Surrogate-model predictions

Formula & Theory & Remark & Result \\
\hline
In(001) [I4/mmm]/LaMg$_3$(100) [Fm$\bar{3}$m] & surrogate r²SCAN+rVV10 & - & work per unit area to separate the interface into two free surfaces 1.87 J m⁻² \\
CuPd(110) on Si3N4(0001) (β-silicon nitride structure) & surrogate r²SCAN+rVV10 & this method failed its lab check & reversible work per unit area to separate the interface into two free surfaces 1.94 J m⁻² \\
ZrO$_2$(111) [Fm$\bar{3}$m]/CrGeTe$_3$(0001) [R$\bar{3}$] & surrogate r²SCAN+rVV10 & - & work per unit area to separate the interface into two free surfaces 0.29 J m⁻² \\
Pmmn Cu3Al(100) on R-3m Bi2Te2Se(0001) & surrogate r²SCAN+rVV10 & this method failed a lab check: work of separation & work per unit area to separate the interface into two free surfaces 0.65 J m⁻² \\
Fm-3m Ag(110) on P63mc CdSe(11-20) & surrogate r²SCAN+rVV10 & this method failed a lab check: work of separation & work per unit area to separate the interface into two free surfaces 0.86 J m⁻² \\
Cr$_5$B$_3$(101) [I4/mcm]/W$_2$B(001) [I4/mcm] & surrogate r²SCAN+rVV10 & - & work per unit area to separate the interface into two free surfaces 6.7 J m⁻² \\
Li(111) [Im$\bar{3}$m]/NbIr$_3$(111) [Pm$\bar{3}$m] & surrogate r²SCAN+rVV10 & - & work per unit area to separate the interface into two free surfaces 2.96 J m⁻² \\
SmRh(110) [Pm$\bar{3}$m]/GeO$_2$(10$\bar{1}$1) [P3$_1$21] & surrogate r²SCAN+rVV10 & this method failed a lab check: work of separation & work per unit area to separate the interface into two free surfaces 2.87 J m⁻² \\
Sb$_2$Te(0001) [P$\bar{3}$m1]/Zn(0001) [P6$_3$/mmc] & surrogate r²SCAN+rVV10 & - & work per unit area to separate the interface into two free surfaces 0.57 J m⁻² \\
VN(110) covered by AgMg(110) & surrogate r²SCAN+rVV10 & this method has passed no lab check, and failed one on pairs that react & reversible work per unit area to separate the interface into two free surfaces 2.27 J m⁻² \\
TiSb$_2$(110) [I4/mcm]/Ru$_2$B$_3$(10$\bar{1}$2) [P6$_3$/mmc] & surrogate r²SCAN+rVV10 & - & work per unit area to separate the interface into two free surfaces 3.03 J m⁻² \\
AgI(110) [F$\bar{4}$3m]/Sc$_2$Si$_2$O$_7$(010) [C2/m] & surrogate r²SCAN+rVV10 & - & work per unit area to separate the interface into two free surfaces 0.62 J m⁻² \\
Sb(01$\bar{1}$5) [R$\bar{3}$m]/MgV$_2$O$_6$(001) [C2/m] & surrogate r²SCAN+rVV10 & this method failed a lab check: work of separation & work per unit area to separate the interface into two free surfaces 0.27 J m⁻² \\
Cu$_2$GeSe$_3$(010) [Cc]/SrSnO$_3$(001) [Pnma] & surrogate r²SCAN+rVV10 & - & work per unit area to separate the interface into two free surfaces 1.22 J m⁻² \\
Pd$_7$Se$_4$(100) [P2$_1$2$_1$2]/HfO$_2$(001) [P4$_2$/nmc] & surrogate r²SCAN+rVV10 & this method failed a lab check: work of separation & work per unit area to separate the interface into two free surfaces 0.86 J m⁻² \\
Cs$_2$HgO$_2$(001) [I4/mmm]/TiS$_2$(0001) [P$\bar{3}$m1] & surrogate r²SCAN+rVV10 & - & work per unit area to separate the interface into two free surfaces 0.36 J m⁻² \\
Hf(0001) [P6$_3$/mmc]/CsBr(110) [Pm$\bar{3}$m] & surrogate r²SCAN+rVV10 & this method failed a lab check: work of separation & work per unit area to separate the interface into two free surfaces 0.59 J m⁻² \\
ThTe(110) [Pm$\bar{3}$m]/Y$_2$C(10$\bar{1}$4) [R$\bar{3}$m] & surrogate r²SCAN+rVV10 & - & work per unit area to separate the interface into two free surfaces 1.64 J m⁻² \\
PtSi(100) [Pnma]/Re(10$\bar{1}$0) [P6$_3$/mmc] & surrogate r²SCAN+rVV10 & - & work per unit area to separate the interface into two free surfaces 3.87 J m⁻² \\
Pbam Ru5Si3(010) on P63/mmc Hf(10-10) & surrogate r²SCAN+rVV10 & - & work per unit area to separate the interface into two free surfaces 4.89 J m⁻² \\
BaSnF6(01-12)/YTaO4(001) & surrogate r²SCAN+rVV10 & - & work per unit area to separate the interface into two free surfaces 0.92 J m⁻² \\
Pnma NiSi(001) on Pmmn TaNi3(100) & surrogate r²SCAN+rVV10 & - & work per unit area to separate the interface into two free surfaces 4.13 J m⁻² \\
P6322 Ni3N(10-11) on I-42d MgGeP2(001) & surrogate r²SCAN+rVV10 & this method failed a lab check: work of separation & work per unit area to separate the interface into two free surfaces 3.46 J m⁻² \\
BaTiO$_3$(210) [P4mm]/TlBiTe$_2$(0001) [R$\bar{3}$m] & surrogate r²SCAN+rVV10 & - & work per unit area to separate the interface into two free surfaces 0.52 J m⁻² \\